Ti2C (P-31m) was studied in ML-DFT (r2SCAN), where its direction-averaged coefficient of linear thermal expansion (CLTE) at 300 K equals 5.6 10⁻⁶/K. Within ML-DFT (r2SCAN), Lu7VO13 (Ia-3) is found to have a direction-averaged coefficient of linear thermal expansion (CLTE) at 300 K of 8.1 10⁻⁶/K.